Estimates for ideal, clean interfaces

Formula; Functional; Remark; W_sep [J m-2]
tetragonal Ag2BaGeS4(001) with a monoclinic TaAs2(20-1) overlayer; ML-predicted r2SCAN+rVV10; this method failed a lab check: work of separation; 0.64
Pnma LaAsTe(001) on F-43m ZnS(110); ML-predicted r2SCAN+rVV10; -; 0.62
c-BN(110) with an orthorhombic GdAlO3(100) overlayer; ML-predicted r2SCAN+rVV10; -; 2.04
orthorhombic NiGe(011) with a tetragonal FePt(101) overlayer; ML-predicted r2SCAN+rVV10; -; 2.49
tetragonal CsAuCl3(112) with an orthorhombic Pd2B(010) overlayer; ML-predicted r2SCAN+rVV10; this method failed a lab check: work of separation; 1.04
tetragonal RbAlF4(111) with a CsCl-type TmTl(100) overlayer; ML-predicted r2SCAN+rVV10; this method failed a lab check: work of separation; 1.06
cubic CoSi2(111) with a hexagonal Ta2AlC(0001) overlayer; ML-predicted r2SCAN+rVV10; -; 4.52
Pt(001) on a La2SiO5(−101) substrate; ML-predicted r2SCAN+rVV10; this method failed a lab check: a work of adhesion's change between two substrates; 1.18
Ag(001) on a Ca-terminated CaSnO3(010) substrate; ML-predicted r2SCAN+rVV10; this method failed a lab check: a work of adhesion's change between two substrates; 0.75
tetragonal FePt(100) with a tetragonal Mo2B(001) overlayer; ML-predicted r2SCAN+rVV10; -; 5.16
bcc Ta(100) with a hexagonal La(0001) overlayer; ML-predicted r2SCAN+rVV10; -; 2.76
skutterudite IrAs3(100) with a tetragonal NbP(001) overlayer; ML-predicted r2SCAN+rVV10; this method failed a lab check: work of separation; 3.22
hexagonal ScB2(10-11) with a δ-NbN(100) overlayer; ML-predicted r2SCAN+rVV10; -; 2.45
tetragonal CdSnAs2(101) with a zinc-blende ZnTe(110) overlayer; ML-predicted r2SCAN+rVV10; -; 0.51
tetragonal InGaP2(112) [zincblende (110)] with a monoclinic Nb2Se(100) overlayer; ML-predicted r2SCAN+rVV10; this method failed a lab check: work of separation; 1.26
cubic BaZrO3(100) with an orthorhombic Ca2Si(100) overlayer; ML-predicted r2SCAN+rVV10; -; 1.7
P6/mmm AlB2(10-11) on P63/mcm Sc5Ge3(10-10); ML-predicted r2SCAN+rVV10; -; 3.32
cubic Nb3Ge(100) with a monoclinic Ta2Se3(10-1) overlayer; ML-predicted r2SCAN+rVV10; -; 1.91
Pnma InSbS3(001) on Pm-3m SrTiO3(100); ML-predicted r2SCAN+rVV10; -; 0.5
La(001) on a LiYF4(101) substrate; ML-predicted r2SCAN+rVV10; this method failed a lab check: a work of adhesion's change between two substrates; 0.51
CsCl-type TmTl(111) with a tetragonal MnIr(101) overlayer; ML-predicted r2SCAN+rVV10; -; 2.94
cubic ZrB12(100) with a δ-Ni2Si(001) overlayer; ML-predicted r2SCAN+rVV10; -; 3.47
413 MAX phase AlTi4N3(0001) with a hexagonal SrAg5(0001) overlayer; ML-predicted r2SCAN+rVV10; -; 3.07
I41/amd WB(001) on Cmcm ZrSi2(021); ML-predicted r2SCAN+rVV10; -; 2.99